Within ML-r²SCAN+rVV10, P10H10N2S6 [P-1] is found to have a conduction-band effective mass of 1.33 m₀.
ZnTeO4 [C2/c] was studied in ML-r2SCAN, where its conduction-band effective mass equals 0.39 m₀.
Ca4Al2ZnSi2N8 [P1] was studied in ML-r2SCAN, where its conduction-band effective mass equals 0.79 m₀.
Within ML-r2SCAN, InV3O9 [C2/c] is found to have a conduction-band effective mass of 4.2 m₀.
Within ML-r2SCAN, Ho5Re2O12 [C2/m] is found to have a conduction-band effective mass of 5.6 m₀.
Within ML-r2SCAN, BaFe9Pt2O13 [Fddd] is found to have a conduction-band effective mass of 3.5 m₀.
Within ML-r²SCAN+rVV10, ordered Rb0.5K0.5AgSe [P-3m1] is found to have a conduction-band effective mass of 0.120 m₀.
KSb3O4I2 [Amm2] was studied in ML-r2SCAN, where its conduction-band effective mass equals 0.46 m₀.
Within ML-r²SCAN+rVV10, MgSc2Te4 [P2/m] is found to have a conduction-band effective mass of 0.45 m₀.
Rb2Zn3S4 [Ibam] was studied in ML-r2SCAN, where its conduction-band effective mass equals 0.28 m₀.
NaBiGeS3 [P21/m] was studied in ML-r²SCAN+rVV10, where its conduction-band effective mass equals 0.39 m₀.
Within ML-r2SCAN, TiMn2GeO8 [P21212] is found to have a conduction-band effective mass of 2.01 m₀.